Compound & Space group & System & Method & Remark & Acceptor ionization energy (0/−) [eV] \\
\hline
Mg$_3$Be$_3$SeS$_5$ & P$\bar{4}$3m & zinc substituting for beryllium & ML-DD-RSH-CAM & further charges may be stable & 4.71 \\
Zn$_8$Se$_7$S & F$\bar{4}$3m & phosphorus substituting for sulfur & ML-HSE06 & further charges may be stable & 0.48 \\
BeSbAs & P4$_1$2$_1$2 & native arsenic interstitial & ML-HSE06 & further charges may be stable & 0.64 \\
MgPr$_2$PtO$_5$ & P4/mbm & tellurium substituting for oxygen & ML-HSE06 & further charges may be stable; 4f levels left out & 2.53 \\
MgZnS$_2$ & Pmc2$_1$ & zinc-on-sulfur antisite defect & ML-HSE06 & further charges may be stable & 3.43 \\
Lu$_3$TlO$_6$ & R$\bar{3}$ & native lutetium interstitial & ML-r²SCAN with HSE06 band edges & further charges may be stable & 3.16 \\
KCu$_2$NbSe$_4$ & Ama2 & zinc substituting for copper & ML-r²SCAN+rVV10 with HSE06 band edges & further charges may be stable & 1.82 \\
SnSe & Pnma & As on Se's site & ML-r²SCAN+rVV10 with HSE06 band edges & further charges may be stable & 0.01 \\
Ag$_2$MgGeSe$_4$ & I$\bar{4}$ & silver-on-magnesium antisite defect & ML-r²SCAN with HSE06 band edges & further charges may be stable & 0.45 \\
Ge & Fd$\bar{3}$m & substitutional platinum & ML-HSE06 & further charges may be stable & 0.56 \\
KSb & P2$_1$/c & germanium substituting for antimony & ML-DD-RSH-CAM & further charges may be stable & 1.05 \\
RbOH & Pnma & Rb vacancy & ML-HSE06 & further charges may be stable & 0.98 \\
Sr$_6$Pd$_5$O$_{15}$ & C2 & selenium substituting for oxygen & ML-HSE06 & further charges may be stable & 1.91 \\
MoSeS & R3m & Re on Mo's site & ML-r²SCAN+rVV10 with HSE06 band edges & further charges may be stable & 1.32 \\
Mg3Al14O24 & Cm & N on O's site & ML-HSE06 & further charges may be stable & 1.58 \\
Sb2PoSe2 & R3m & K on Po's site & ML-r²SCAN+rVV10 with HSE06 band edges & further charges may be stable & 0.00 \\